Estimated by a model fitted to DFT

[ML-predicted HSE06] orthorhombic hafnium oxide (Pca21, No. 29), tantalum–barium defect pair (Ta_Hf–Ba_Hf) (remark: shallow levels aren't counted): (+/−) CTL above the VBM = 1.35 eV
[ML-r²SCAN] 3C-silicon carbide, migration of the tungsten interstitial, charge state +3: migration barrier = 2.29 eV